Rough figures, taken from calculations and perturbed at random.

In the approximate r²SCAN description of Ba dissolved in Au at 550 K, the segregation energy at the deepest site is about -1.81 eV.
Approximate HSE puts the segregation energy (from the interior of Si) for an interfacial C_Ge or C_Si defect in the Ge/Si(110) heterostructure (incorporated dose: 1.59x10^14 at/cm2) at about -0.09 eV.
With approximate r²SCAN, the segregation energy per defect for a (10-11) grain boundary in Ru with C in hole 3 and C for its roomy atom, in a 2-fold cell is about -0.24 eV.
Approximate PBE0 | C on N's site next to Si on Al's site in wurtzite AlN (P63mc) | transition level above valence band (+1/0) | 0.71 eV
Q: What is the approximate HSE06+SOC hole barrier from the first layer into the second for the SiGe (Ge fraction 0.09375)/SiGe (Ge fraction 0.46875) heterojunction on a (110) Si substrate? A: -0.57 eV.
[approximate HSE] The segregation energy (from the interior of In0.5Ga0.5As) for magnesium sitting on gallium or indium sites where the In0.5Ga0.5As layer meets the underlying InP(001) (incorporated dose: 1.43x10^14 at/cm2) is 0.09 eV.
As for manganese sitting on aluminum or gallium sites where the AlAs layer meets the underlying GaAs(001) (incorporated dose: 1.56x10^14 at/cm2), the segregation energy (from the interior of AlAs) with approximate r²SCAN comes out at about -0.03 eV.
